# Machine-learning estimates for real and hypothetical materials

Within ML-r²SCAN+rVV10, amorphous Ag23Al8Te65Fe4 (remark: a learned potential made the glass) is found to have an average CN of 4.2.
Within ML-r²SCAN+rVV10, amorphous Al42Te58 (remark: a learned potential made the glass) is found to have an average CN of 3.4.
Within ML-r2SCAN meta-GGA, amorphous Si79Al21 (remark: a learned potential made the glass) is found to have an average CN of 7.0.
Ge–Sb–Se glass (38 at.% Ge, 9 at.% Sb and 53 at.% Se) was studied in ML-r²SCAN+rVV10 (remark: a learned potential made the glass), where its average CN equals 2.9.
Within ML-r²SCAN+rVV10, Ge–Si–Se–S glass (30 at.% Ge, 29 at.% Si, 34 at.% Se and 7 at.% S) (remark: a learned potential made the glass) is found to have an average CN of 3.2.
Sn–As–Se glass (27 at.% Sn, 16 at.% As and 57 at.% Se) was studied in ML-r²SCAN+rVV10 (remark: a learned potential made the glass), where its average CN equals 2.7.
tungsten-nitrogen glass (90 at.% W and 10 at.% N, 2.528 g/cc) was studied in ML-r²SCAN+rVV10 (remark: a learned potential made the glass; the potential biases the coordination), where its average CN equals 8.4.
Within ML-r²SCAN+rVV10, Ga–In–Te glass (40 at.% Ga, 19 at.% In and 41 at.% Te) (remark: a learned potential made the glass) is found to have an average CN of 3.7.
amorphous Y81Mg8B11 was studied in ML-r2SCAN meta-GGA (remark: a learned potential made the glass), where its average CN equals 11.7.
glassy Sc–Ti–Co–Si (55 at.% Sc, 19 at.% Ti, 8 at.% Co and 18 at.% Si) was studied in ML-r2SCAN meta-GGA (remark: a learned potential made the glass), where its average CN equals 12.0.
Within ML-r²SCAN+rVV10, Fe–As–S glass (28 at.% Fe, 28 at.% As and 44 at.% S) (remark: a learned potential made the glass) is found to have an average CN of 4.6.
Si–Te–Se glass (22 at.% Si, 59 at.% Te and 19 at.% Se) was studied in ML-r²SCAN+rVV10 (remark: a learned potential made the glass), where its average CN equals 2.5.
Within ML-r2SCAN meta-GGA, glassy Fe–Zr–Lu–B (56 at.% Fe, 16 at.% Zr, 7 at.% Lu and 21 at.% B) (remark: a learned potential made the glass) is found to have an average CN of 11.7.
Ge–Te–Se glass (41 at.% Ge, 39 at.% Te and 20 at.% Se) was studied in ML-r²SCAN+rVV10 (remark: a learned potential made the glass), where its average CN equals 2.8.
Within ML-r²SCAN+rVV10, B–N glass (58 at.% B and 42 at.% N, 3.463 g/cc) (remark: a learned potential made the glass; the potential biases the coordination) is found to have an average CN of 4.2.
Ga–Ge–Sb–Se glass (10 at.% Ga, 60 at.% Ge, 9 at.% Sb and 21 at.% Se) was studied in ML-r²SCAN+rVV10 (remark: a learned potential made the glass), where its average CN equals 3.6.